Properties predicted by machine learning (not simulated directly).

Mg2 Na3 Nb1 O6 (C2/m) | ML-r2SCAN | phonon cut-off frequency ν$_{max}$ 724 cm⁻¹
Bi1 F1 Mg1 O2 (P4mm) | ML-r²SCAN+rVV10 | phonon cut-off frequency ν$_{max}$ 684 cm⁻¹
In2 S1 Se1 Te1 (C2/m) | ML-r²SCAN+rVV10 | phonon cut-off frequency ν$_{max}$ 340 cm⁻¹
Mn2TiSb6 (C2/m) | ML-r²SCAN+rVV10 | phonon cut-off frequency ν$_{max}$ 242 cm⁻¹
Sr5V3CuF27 (P21/m) | ML-r2SCAN | phonon cut-off frequency ν$_{max}$ 741 cm⁻¹
C4 N4 Ni1 Zn1 (P4$_2$/mcm) | ML-r2SCAN | phonon cut-off frequency ν$_{max}$ 2321 cm⁻¹
Ag3 F6 Na3 O6 W2 (R$\bar{3}$) | ML-r2SCAN | phonon cut-off frequency ν$_{max}$ 921 cm⁻¹
As2 O4 Pb1 (P4$_2$/mbc) | ML-r2SCAN | phonon cut-off frequency ν$_{max}$ 775 cm⁻¹
Ca2 Ge2 O8 Ti1 (C2/m) | ML-r2SCAN | phonon cut-off frequency ν$_{max}$ 808 cm⁻¹
Hf1 O1 S1 (P2$_1$3) | ML-r2SCAN | phonon cut-off frequency ν$_{max}$ 640 cm⁻¹
As2 Ta1 (R3m) | ML-r²SCAN+rVV10 | phonon cut-off frequency ν$_{max}$ 289 cm⁻¹
Pt1 Sb1 Te1 (P2$_1$3) | ML-r2SCAN | phonon cut-off frequency ν$_{max}$ 172 cm⁻¹
Cl2 Sr1 (P2$_1$/c) | ML-r²SCAN+rVV10 | phonon cut-off frequency ν$_{max}$ 251 cm⁻¹
I4 K10 O3 (I4/mmm) | ML-r2SCAN | phonon cut-off frequency ν$_{max}$ 342 cm⁻¹
In2 Mg1 S5 Sc2 (Cm) | ML-r2SCAN | phonon cut-off frequency ν$_{max}$ 379 cm⁻¹
As14 Ca12 Se3 Th6 (R3c) | ML-r²SCAN+rVV10 | phonon cut-off frequency ν$_{max}$ 250 cm⁻¹
MgCdGe2P4 (I-4) | ML-r2SCAN | phonon cut-off frequency ν$_{max}$ 409 cm⁻¹
Mg1 O13 W6 (R$\bar{3}$) | ML-r2SCAN | phonon cut-off frequency ν$_{max}$ 792 cm⁻¹
FrPbBiCl6 (P312) | ML-r²SCAN+rVV10 | phonon cut-off frequency ν$_{max}$ 240 cm⁻¹
ordered K$_{4.5}$Rb$_{1.5}$MgO$_4$ (C2) | ML-r2SCAN | phonon cut-off frequency ν$_{max}$ 551 cm⁻¹
ordered WSe$_{1.2}$S$_{0.8}$ (Fdd2) | ML-r²SCAN+rVV10 | phonon cut-off frequency ν$_{max}$ 425 cm⁻¹
Au10 Cl2 Cu1 H9 N3 (C2) | ML-r²SCAN+rVV10 | phonon cut-off frequency ν$_{max}$ 2865 cm⁻¹
Ba5(AsO4)3Br (P63/m) | ML-r2SCAN | phonon cut-off frequency ν$_{max}$ 865 cm⁻¹
Mn2TiO4 (Pc) | ML-r²SCAN+U | phonon cut-off frequency ν$_{max}$ 725 cm⁻¹